RbTmO$_{2}$ [R-3m, No. 166], Zr on the Tm site (Zr$_\text{Tm}$), under the most favorable growth conditions for the defect
functional: ML-r²SCAN with HSE06 band edges
remark: further charges may be stable
formation energy with the Fermi level at midgap: -0.78 eV

SnO$_{2}$-In$_{2}$O$_{3}$-ZnO glass (molar ratio 67.5:22.7:9.8)
functional: ML-r²SCAN+rVV10
remark: a learned potential made the glass
ρ: 6.66 g/cm3

junction between In$_{0.5}$Ga$_{0.5}$As$_{0.6875}$Sb$_{0.3125}$ and InAs on a (001) InP substrate
functional: ML-HSE06 + spin-orbit coupling
remark: this method failed a lab check
band offset VBM(In$_{0.5}$Ga$_{0.5}$As$_{0.6875}$Sb$_{0.3125}$) − VBM(InAs): 0.26 eV

Rb$_{2}$SCl$_{4}$ [I4/mmm, No. 139]
functional: ML-r²SCAN+rVV10
ΔH$_{f}$: -1.48 eV/atom

Rb$_{3}$AlGe$_{2}$O$_{7}$ [C2/c, No. 15]
functional: ML-r2SCAN
static relative permittivity: 7.0

AgAsO [Pnma, No. 62], neutral missing Ag atom (V$_\text{Ag}$), Ag-rich
functional: ML-r²SCAN+rVV10
defect formation energy: 0.27 eV

Li$_{8}$N$_{2}$Se [I4$_{1}$md, No. 109], P on the Se site (P$_\text{Se}$)
functional: ML-DD-RSH-CAM
remark: further charges may be stable
transition level ε(0/−1) measured from the VBM: 1.28 eV

Nb$_{2}$O$_{5}$–B$_{2}$O$_{3}$–ZrO$_{2}$ glass (46.7 mol% Nb$_{2}$O$_{5}$, 40.2 mol% B$_{2}$O$_{3}$, 13.1 mol% ZrO$_{2}$)
functional: ML-r²SCAN with HSE06's shift
remark: a learned potential made the glass; this method failed a lab check
predicted Tauc gap: 4.36 eV

In$_{2}$O$_{3}$–P$_{2}$O$_{5}$–Ga$_{2}$O$_{3}$ glass (71 mol% In$_{2}$O$_{3}$, 17 mol% P$_{2}$O$_{5}$, 12 mol% Ga$_{2}$O$_{3}$)
functional: ML-r²SCAN+rVV10
remark: a learned potential made the glass
formation energy E$_{f}$: -1.99 eV/atom

Ag2Te3Se [Cc], neutral Ag vacancy, Ag-rich
functional: ML-r²SCAN+rVV10
defect formation energy: 0.36 eV

ZrNi2MoO6 [R3]
functional: ML-HSE06
predicted electronic band gap: 1.65 eV

amorphous SiO2/HfO2 with an oxide layer of 75% Yb and 25% Ga
functional: ML-r2SCAN
remark: a learned potential made the glass; this method failed a lab check; the HfO2 is largely crystalline
gate threshold voltage shift: -0.182 V

Ag(100)/1L-Bi$_{2}$Se$_{3}$
functional: ML-r²SCAN+rVV10 with HSE06 band edges
remark: this method failed a lab check
n-type Schottky barrier: -0.89 eV

SrIn12O19 [P63mc]
functional: ML-r2SCAN
electron band mass: 0.220 m0

cubic LaRh$_{2}$(110)/cubic LiCl(100) interface
functional: ML-r²SCAN+rVV10
remark: this method failed a lab check
W$_{sep}$: 0.72 J/m^2

junction between β-Al$_{0.5}$In$_{0.25}$Ga$_{1.25}$O$_{3}$ and β-Al$_{1.25}$In$_{0.5}$Ga$_{0.25}$O$_{3}$ on a (001) β-Al$_{0.5}$In$_{0.25}$Ga$_{1.25}$O$_{3}$ substrate
functional: an ML model of a dielectric-dependent hybrid + spin-orbit coupling
remark: this method failed a lab check
band offset VBM(β-Al$_{0.5}$In$_{0.25}$Ga$_{1.25}$O$_{3}$) − VBM(β-Al$_{1.25}$In$_{0.5}$Ga$_{0.25}$O$_{3}$): 0.21 eV

Fe$_{4}$Si$_{3}$Sb(11-1) [Pm, No. 6]
functional: ML-r2SCAN
surface formation energy: 1.26 J/m^2

InSiTe$_{2}$ [P-3m1, No. 164]
functional: ML-HSE06
predicted electronic band gap: 0.16 eV

Sc$_{5}$In$_{2}$Bi$_{2}$(021) [Cmce, No. 64]
functional: ML-r2SCAN
work function Φ: 3.80 eV

junction between AlGaAs (Al content 68.75%) and SiGe (Ge content 93.75%) on a (001) InP substrate
functional: ML-HSE06 + spin-orbit coupling
remark: this method failed a lab check
band offset CBM(Si$_{0.0625}$Ge$_{0.9375}$) − CBM(Al$_{0.6875}$Ga$_{0.3125}$As): -0.46 eV

Ca$_{6}$NbV$_{2}$N$_{9}$ [Cm, No. 8], missing N atom (Va$_\text{N}$)
functional: ML-r²SCAN with HSE06 band edges
remark: further charges may be stable
transition level ε(+1/0) measured from the VBM: 2.42 eV

K$_{2}$Sr$_{8}$Te$_{9}$(10-14) [R-3m, No. 166]
functional: ML-r²SCAN+D4
ionization energy: 4.59 eV

BaRu$_{2}$O$_{6}$ [P-31m, No. 162], Ba vacancy hopping, ion charge: 2, path: the easiest
functional: ML-r²SCAN on a learned potential's paths
migration energy: 2.08 eV

FeSc15O24 [P2]
functional: ML-HSE06
predicted electronic band gap: 4.26 eV

NiAl(110) on LiF(110) (rock salt structure)
functional: ML-r²SCAN+rVV10
remark: this method failed a lab check
W$_{sep}$: 0.59 J/m^2

TiSi$_{3}$S$_{6}$ [R3, No. 146]
functional: ML-r2SCAN
B$_{0}$: 21.3 GPa

LaMgAu2Ga2 [P-3m1]
functional: ML-r2SCAN
B$_{0}$: 86 GPa

BaAl$_{2}$Co$_{4}$O$_{10}$ [C2, No. 5]
functional: ML-HSE06
clamped-ion dielectric permittivity ε(∞): 4.37

Ba$_{4}$Hf$_{3}$W$_{8}$O$_{23}$ [P-3m1, No. 164]
functional: ML-r2SCAN
shear modulus G: 74 GPa

manganese aluminate [Pnma, No. 62], 300 K
functional: ML-r²SCAN+U
isotopically pure κ$_{ph}$: 8.8 W/m·K

tetragonal RbN$_{3}$(100)/cubic ZnS(110) heterostructure
functional: ML-r²SCAN+rVV10 with HSE06 band edges
band offset VBM(RbN$_{3}$) − VBM(ZnS): -1.01 eV

NiVO$_{3}$Cl(212) [Pnma, No. 62]
functional: ML-r2SCAN
ionization energy: 7.53 eV